ML estimates.

Calculations on iridium (001) on a tellurium dioxide (101) substrate with ML-r²SCAN+rVV10 with HSE06 band edges yield an n-type Schottky barrier height of 2.12 eV.
Calculations on palladium (001) on a magnesium titanate (10−14) substrate with ML-r²SCAN+rVV10 with HSE06 band edges yield an n-type Schottky barrier height of 1.69 eV.
Calculations on CuPd(110) on BN(0001) (layered boron nitride structure) with ML-r²SCAN+rVV10 with HSE06 band edges yield an n-type Schottky barrier height of 3.32 eV.
With ML-r²SCAN+rVV10 with HSE06 band edges, we obtain for Ag(111) on BaF2(110) (fluorite structure) an n-type Schottky barrier height of 4.21 eV.
With ML-r²SCAN+rVV10 with HSE06 band edges, we obtain for CoAl(110) on KBr(001) (rock salt structure) an n-type Schottky barrier height of 2.65 eV.
Calculations on silver (001) on a magnesium silicon nitride (100) substrate with ML-r²SCAN+rVV10 with HSE06 band edges yield an n-type Schottky barrier height of 3.41 eV.
With ML-r²SCAN+rVV10 with HSE06 band edges, we obtain for CuZn(110) on ZnF2(110) (rutile structure) an n-type Schottky barrier height of 1.33 eV.
With ML-r²SCAN+rVV10 with HSE06 band edges, we obtain for Cr(110) on SnO2(100) (rutile structure) an n-type Schottky barrier height of -0.54 eV.
Calculations on thallium (0001) on a tantalum(V) nitride (110) substrate with ML-r²SCAN+rVV10 with HSE06 band edges yield an n-type Schottky barrier height of 0.27 eV.
Calculations on rhodium (111) on a lithium fluoride (001) substrate with ML-r²SCAN+rVV10 with HSE06 band edges yield an n-type Schottky barrier height of 6.52 eV.
With ML-r²SCAN+rVV10 with HSE06 band edges, we obtain for tungsten (110) on a calcium tungstate (001) substrate an n-type Schottky barrier height of 1.36 eV.
Calculations on Pt(001) on C(111) (diamond structure) with ML-r²SCAN+rVV10 with HSE06 band edges yield an n-type Schottky barrier height of 3.97 eV.
With ML-r²SCAN+rVV10 with HSE06 band edges, we obtain for titanium nitride (001) on a Pb-ended lead titanate (100) substrate an n-type Schottky barrier height of 0.48 eV.
Calculations on lead (111) on a potassium chloride (001) substrate with ML-r²SCAN+rVV10 with HSE06 band edges yield an n-type Schottky barrier height of 2.89 eV.
Calculations on strontium (111) on a lithium phosphate (110) substrate with ML-r²SCAN+rVV10 with HSE06 band edges yield an n-type Schottky barrier height of 2.56 eV.
Calculations on Rh(111) on AlPO4(10−12) (berlinite structure) with ML-r²SCAN+rVV10 with HSE06 band edges yield an n-type Schottky barrier height of 3.16 eV.